Estimates, from a fitted model

For each compound: ML-estimated band gap [eV]; ML-estimated bulk modulus K [GPa]; ML-estimated static dielectric constant
Gd2.7K0.3WO6Cl3: 3.73 100 15.6
Na2CdTi4O10: 3.29 140 31.8
Cs₂Te₄Hg₃: 1.82 19 13.4
Zn3(AsS4)2: 2.39 33 9.5
Nd₄Ge₃Se₆O₆: 2.41 69 14.5
Ni₀.₀₁PbSe₀.₉₉: 0.23 52 248
AgScBaTe₃: 1.10 39 17.7
Br₀.₅N₀.₅: 3.26 7.5 4.48
SnH3CI0.15Cl2.85: 3.76 11 7.6
AgGaSe₀.₈S₁.₂: 2.27 59 9.1
Cu₃NbS₃.₇₅Se₀.₂₅: 2.52 44 6.3
CeK₈O₆: 3.08 42 10.5
LiLa₀.₉Pr₀.₁Te₂: 1.58 36 19.1
HgHCl₀.₉₄F₀.₀₆O₄: 4.79 30 10.6
Na₂Se₄MnCo: 1.09 30 10.9
KCs₂NCl₆: 2.78 12 6.2